{"formula": "Mo3Tl on amorphous HfO2", "xc": "ML-r²SCAN", "remark": "a learned potential made the glass; this method failed a lab check", "EWF [eV]": 3.96}
{"formula": "BaTiN2", "sg": "P4/nmm", "xc": "ML-r²SCAN", "hole effective mass [m_e]": 0.79}
{"formula": "NaI(100)/As2O5(110) interface", "xc": "ML-r2SCAN+rVV10", "remark": "this method failed a lab check", "separation work [J m⁻²]": 0.56}
{"formula": "Bi(0001) on a BeO(10−10) substrate", "xc": "ML-r2SCAN+rVV10 with HSE06 band edges", "electron injection barrier [eV]": 5.29}
{"formula": "Na6ZnGeMo9S14", "sg": "R-3m, No. 166", "xc": "ML-r²SCAN", "modulus of elasticity in shear [GPa]": 39.7}
{"formula": "Ca2YAgS4", "sg": "P2/m, No. 10", "xc": "ML-r²SCAN", "m_e* [m_e]": 0.52}
{"formula": "Rb4CdF6", "sg": "R-3c, No. 167", "case": "(11-20) face", "xc": "ML-r2SCAN+rVV10", "E_surf [J m⁻²]": 0.37}
{"formula": "Pm-3m NdZn(100) on R-3c InF3(0001)", "xc": "ML-r2SCAN+rVV10 with HSE06 band edges", "remark": "this method failed a lab check; 4f levels left out", "electron injection barrier [eV]": -0.11}
{"formula": "Fe(110) on N-ended TaN(0001) (tungsten carbide structure)", "xc": "ML-r2SCAN+rVV10", "remark": "this method failed a lab check", "ideal work of separation (W_sep) [J m⁻²]": 5.03}
{"formula": "BaH2SiP4O14", "sg": "P-1", "xc": "ML-r²SCAN", "remark": "without LO-TO splitting", "ω_max(Γ) [1/cm]": 2863}
{"formula": "Ba–Ag–Sb–Te glass (7 at.% Ba, 4 at.% Ag, 9 at.% Sb and 80 at.% Te)", "xc": "ML-r2SCAN+rVV10", "remark": "a learned potential made the glass", "Young's modulus [GPa]": 22.1}
{"formula": "LaInO3/KTaO3 heterojunction, strained to CaTiO3 (001)", "xc": "an ML model of a dielectric-dependent hybrid + spin-orbit coupling", "remark": "this method failed a lab check", "conduction band discontinuity ΔE_c (positive if higher in KTaO3) [eV]": -1.71}
{"formula": "silver selenate", "sg": "Fd-3m, No. 227", "xc": "ML-HSE06", "predicted bandgap [eV]": 1.79}
{"formula": "potassium tetrasilicate", "sg": "P31m, No. 157", "xc": "ML-HSE06", "predicted bandgap [eV]": 6.42}
{"formula": "Cs2KBr3", "sg": "P-3m1, No. 164", "xc": "ML-r2SCAN+rVV10", "hole effective mass [m_e]": 4.1}
{"formula": "Ti4CP2", "sg": "Cmc21, No. 36", "xc": "ML-r²SCAN", "enthalpy of formation [eV atom⁻¹]": -1.16}
{"formula": "Sn(100)/AlAsO4(0001) interface", "xc": "ML-r2SCAN+rVV10", "remark": "this method failed a lab check", "separation work [J m⁻²]": 0.59}
{"formula": "Mg8PbBi6", "sg": "R-3, No. 148", "xc": "ML-r2SCAN+rVV10", "compression modulus [GPa]": 37.3}
{"formula": "CuHg2BS4", "sg": "I-4, No. 82", "xc": "ML-r²SCAN", "m_e* [m_e]": 0.122}
{"formula": "2L-VCl2", "xc": "ML-r2SCAN+rVV10", "remark": "this method failed a lab check", "interfacial work of separation [J m⁻²]": 0.203}
{"formula": "Hf3O5(O2)", "sg": "P21/c, No. 14", "xc": "ML-r2SCAN+rVV10", "m_e* [m_e]": 2.32}
{"formula": "CaCoSi", "sg": "P4/nmm", "xc": "ML-PBEsol", "electron-phonon resistivity at 300 K [micro-ohm cm]": 18.4}
{"formula": "NaMnSb", "sg": "P4/nmm", "xc": "ML-r²SCAN", "remark": "without LO-TO splitting", "ω_max(Γ) [1/cm]": 210}
{"formula": "Ge3N4", "sg": "P-3m1", "case": "interstitial N", "xc": "ML-DD-RSH-CAM", "remark": "further charges may be stable", "ε(0/−) − E_v [eV]": 3.02}